Estimates, from a fitted model

For each compound: ML-estimated bandgap [electronvolts]; ML-estimated volume per atom [Å³]; ML-estimated bulk modulus B [GPa]; ML-estimated Vickers hardness H_V [GPa]
Ba0.02Li2Sn0.98TeO6 is 4.1, 10.9, 108, 5.6
O₀.₂S₀.₈ is 2.7, 23, 9.3, 1.2
KSn₂P₃ is 1.4, 27, 34.7, 2.9
Ge₀.₁Pb₀.₉Se₀.₉₆O₀.₀₄ is 0.30, 28, 49.4, 0.60
BaSiAg₂S₄ is 2.4, 23, 49.6, 2.0
Li₂NaTiF₆ is 3.2, 11.5, 50, 3.7
Zn₀.₈Mn₀.₂S [F-43m, cubic] is 3.5, 20, 73, 2.2
Zr₀.₉Y₀.₁O₁.₈₉₃ is 5.2, 11.7, 185, 14
Cu₀.₉₂Co₀.₀₈LaO₂.₀₁₂ is 3.0, 17.0, 107, 4.7
Te0.96Se0.04 is 0.36, 34, 19.9, 0.73
Cs₂AgInI₁.₅₉Br₄.₄₁ is 2.3, 36, 19.4, 1.0
ZnScAgS₃ is 2.1, 19.4, 69, 2.3
NaCPO is 3.5, 17.9, 20.0, 2.4
FeMnC₃N₃ is 3.2, 14.1, 59, 3.4
Rb₂NaScBr₆ is 4.1, 33, 17.0, 0.76
ErSb₀.₈Ru₀.₂O₄ is 2.4, 12.4, 171, 9
Ga₁.₅Cu₀.₆S₂.₄ is 2.4, 19.8, 74, 4.1
Rb₂La₂NdFeO₇ is 2.7, 16.6, 92, 5.0
Ca2ScPO6 is 5.1, 11.1, 162, 10
BiTe₀.₉₅O₀.₀₅Br is 0.59, 34, 22.8, 0.8
KAsS2O9 is 5.2, 13.5, 29.2, 2.8
MnAl₀.₈Ga₁.₂Se₄ is 2.8, 25, 43.0, 2.7
Sr₄TiN₄ is 1.8, 18.6, 79, 5.5
Al2O2Te is 3.3, 18.0, 52, 7.0